Compound  Symmetry  Functional  r2SCAN gap without SOC [eV]
LiPbAt3  P3m1  ML-DFT-r2SCAN  2.11
KZn2F5  Cmcm  ML-DFT-r2SCAN  4.72